Estimates, from a fitted model

The ML-estimated band gap E_g of Os6CI18 (room temperature) is 1.0 eV.